Neural-network predictions (not simulated directly).

- PbNb6Te8 (space group P-3): ML-r2SCAN hydrostatic bulk modulus 72 GPa
- Ca3AlHO4 (space group I4/mcm): ML-HSE06 R (below Eg) 0.085